Machine-learning estimates, not calculations

When rhombohedral TlSbTe$_{2}$ (0001) covered by α-B$_{6}$O (10-11) is calculated with surrogate r2SCAN+rVV10, the ideal work of separation is 1 J m⁻².

We ran surrogate r2SCAN+rVV10 on hexagonal Li$_{3}$As (10-11) covered by tetragonal Bi$_{2}$O$_{2}$Se (112) and found that its ideal work of separation is 1.25 J m⁻².

We ran surrogate r2SCAN+rVV10 on orthorhombic YGe (010) covered by hexagonal MoC (10-10) and found that its ideal work of separation is 2.98 J m⁻².

We ran surrogate r2SCAN+rVV10 on rhombohedral Sr$_{3}$P$_{2}$O$_{8}$ (0001) covered by tetragonal MgH$_{2}$ (101) and found that its ideal work of separation is 0.47 J m⁻².

We ran surrogate r2SCAN+rVV10 on orthorhombic Ti$_{9}$Se$_{2}$ (010) covered by hexagonal PdTe (10-10) and found that its ideal work of separation is 1.75 J m⁻².

We ran surrogate r2SCAN+rVV10 on orthorhombic Ba$_{2}$ZnAs$_{2}$ (010) covered by NaTl-type LiGa (100) (remark: this method failed a lab check: work of separation) and found that its ideal work of separation is 0.79 J m⁻².

We ran surrogate r2SCAN+rVV10 on monoclinic TiO (201) covered by fcc Ag (100) and found that its ideal work of separation is 1.69 J m⁻².

We ran surrogate r2SCAN+rVV10 on P63/mmc PtSb(10-10) on Pm-3m YPt3(110) and found that its ideal work of separation is 2.8 J m⁻².

We ran surrogate r2SCAN+rVV10 on tetragonal Bi$_{2}$O$_{2}$Se (103) covered by bcc V (110) (remark: this method failed a lab check: work of separation) and found that its ideal work of separation is 3.4 J m⁻².

We ran surrogate r2SCAN+rVV10 on orthorhombic Ca$_{3}$AsN (100) covered by fcc Al (110) (remark: this method failed a lab check: work of separation) and found that its ideal work of separation is 1.66 J m⁻².

When orthorhombic PtGeSe (010) covered by bcc Cs (100) is calculated with surrogate r2SCAN+rVV10 (remark: this method failed a lab check: work of separation), the ideal work of separation is 1.34 J m⁻².

When D022 NbGa$_{3}$ (112) covered by α-Ga (001) is calculated with surrogate r2SCAN+rVV10, the ideal work of separation is 1.77 J m⁻².

We ran surrogate r2SCAN+rVV10 on fcc Pt (110) covered by cubic YIr$_{2}$ (110) and found that its ideal work of separation is 4.44 J m⁻².

When CrB-type TaB (001) covered by trigonal PtSe$_{2}$ (0001) is calculated with surrogate r2SCAN+rVV10, the ideal work of separation is 1.68 J m⁻².

When P-4m2 AlInP2(112) [zincblende (110)] on I-42d ZnSiAs2(110) is calculated with surrogate r2SCAN+rVV10, the ideal work of separation is 1.89 J m⁻².

We ran surrogate r2SCAN+rVV10 on TiN (001) on an O-terminated PtCoO$_{2}$ (0001) substrate (remark: this method has passed no lab check, and failed one on pairs that react) and found that its ideal work of separation is 3.53 J m⁻².

We ran surrogate r2SCAN+rVV10 on hexagonal Zr$_{3}$Al$_{3}$C$_{5}$ (0001) covered by tetragonal Sn (110) and found that its ideal work of separation is 1.84 J m⁻².

We ran surrogate r2SCAN+rVV10 on In (101) on an InTaO$_{4}$ (−111) substrate (remark: this method failed a lab check: a work of adhesion's change between two substrates) and found that its ideal work of separation is 0.71 J m⁻².

We ran surrogate r2SCAN+rVV10 on cubic Lu$_{2}$Ti$_{2}$O$_{7}$ (100) covered by bcc Ta (100) (remark: this method failed a lab check: work of separation) and found that its ideal work of separation is 1.76 J m⁻².

When orthorhombic BaZnF$_{4}$ (010) covered by orthorhombic LaInO$_{3}$ (001) is calculated with surrogate r2SCAN+rVV10, the ideal work of separation is 1.09 J m⁻².

We ran surrogate r2SCAN+rVV10 on cubic InP (111)A covered by hexagonal Mg (0001) (remark: this method failed a lab check: work of separation) and found that its ideal work of separation is 1.08 J m⁻².

We ran surrogate r2SCAN+rVV10 on hexagonal Hf$_{2}$S (10-12) covered by trigonal TiTe$_{2}$ (0001) and found that its ideal work of separation is 1.95 J m⁻².

We ran surrogate r2SCAN+rVV10 on tetragonal CuAu (110) covered by rhombohedral Ti$_{5}$Al$_{2}$C$_{3}$ (0001) and found that its ideal work of separation is 4.32 J m⁻².

When I41/amd Sn(110) on Fm-3m ThGe(100) is calculated with surrogate r2SCAN+rVV10, the ideal work of separation is 1.52 J m⁻².